Surrogate-model predictions

Calculations on a film of MgB2(10-11) [P6/mmm] on YF3(010) [Pnma] with ML-estimated r²SCAN+rVV10 (remark: this method failed a lab check: work of separation) yield a W_sep of 0.77 J/m^2.